{"compound": "3C-SiC–a-Al0.7Zr0.3Te1.65 interface", "method": "ML-r2SCAN with hybrid band edges", "remark": "a learned potential made the glass; this method failed a lab check", "conduction band offset (Al0.7Zr0.3Te1.65 minus 3C-SiC) [eV]": 1.50}